A fitted model's guesses for real and hypothetical materials (not simulated directly)

Compound  Symmetry  Method  Remark  Highest optical phonon frequency at Γ [1/cm]
Sc2WO6  P42/mnm  ML-r2SCAN meta-GGA  without LO-TO splitting  858